Crystal; Symmetry; Case; Theory; Remark; Result
AlSb–GaAsP (P fraction 0.5) heterointerface, pseudomorphic on In₀.₃₇₅Al₀.₆₂₅As(001); -; -; ML-HSE06 with spin–orbit coupling; this method failed a lab check; conduction band step from AlSb to GaAs₀.₅P₀.₅ -0.24 eV
Y5Si10Ir3Pd2Rh5; P312; (0001) surface; ML-r²SCAN; -; r2SCAN-calculated adsorption energy E_ads for CO -1.76 eV